These calculated values have been blurred a little, so none is exact

Within approximate DFT-HSE06, interstitial Pd (Pd_i) diffusion in wurtzite beryllium oxide (q = +2) is found to have a migration barrier (in all three dimensions) of 1.14 eV.